trigonal Co9Ag21Te16Pd6 [P3m1] by ML-DFT (r2SCAN) → ωp,max 2.29 eV
Ca2RhPtBi [P4/nmm] by ML-DFT (r2SCAN) → ωp,max 3.99 eV
orthorhombic Sc6Mg5Ga [Cmmm] by ML-DFT (r2SCAN) → ωp,max 3.14 eV
tetragonal CrMnFe [I4mm] by ML-DFT (r2SCAN) → ωp,max 4.06 eV
orthorhombic Sr5Ca5V2Si2Bi2 [Amm2] by ML-DFT (r2SCAN) → ωp,max 1.33 eV
tetragonal Nb5PdAg4 [P4/mmm] by ML-DFT (r2SCAN) → ωp,max 6.01 eV
tetragonal ordered Ba0.75Sr0.25Y3 [P4/mmm] by ML-DFT (r2SCAN) → ωp,max 2.09 eV
orthorhombic Y3Zn2Al9 [Immm] by ML-DFT (r2SCAN) → ωp,max 4.14 eV